Machine-learning estimates, not calculations

1. PbZrO<sub>3</sub>(011) (Pbam)/CaH<sub>2</sub>(001) (Pnma) stack: surrogate r2SCAN+rVV10 work of separation 1.42 J m⁻²
2. Fd-3m Ge(111) on I4/mcm TlInTe2(110): surrogate r2SCAN+rVV10 work of separation 1.17 J m⁻²